Task: estimate the ML-HSE06+SOC result for the interface of AlSb with In$_{0.5625}$Al$_{0.4375}$As$_{0.3125}$Sb$_{0.6875}$ on GaSb(110) (remark: this method failed a lab check).
Answer: band offset CBM(second layer) − CBM(first layer) -0.42 eV

Q: What does ML-HSE06+SOC give for the interface of In$_{0.625}$Al$_{0.0625}$Ga$_{0.3125}$As with In$_{0.0625}$Al$_{0.9375}$As on InP(110) (remark: this method failed a lab check)?
A: The band offset CBM(second layer) − CBM(first layer) is 0.75 eV.

Q: What does ML-HSE06+SOC give for the interface of In$_{0.375}$Ga$_{0.625}$As with In$_{0.1875}$Al$_{0.8125}$As$_{0.75}$Sb$_{0.25}$ on In$_{0.1875}$Al$_{0.8125}$As$_{0.8125}$Sb$_{0.1875}$(001) (remark: this method failed a lab check)?
A: The band offset CBM(second layer) − CBM(first layer) is 0.85 eV.

Task: estimate the ML-HSE06+SOC result for In0.75Ga0.25As/In0.25Ga0.75P on InP(001) (remark: this method failed a lab check).
Answer: band offset CBM(second layer) − CBM(first layer) 0.63 eV